Compound  Method  Remark  Elastic modulus [GPa]
amorphous Mo94Si6 at 2.494 g/cm³  ML-r2SCAN+rVV10  a learned potential made the glass  212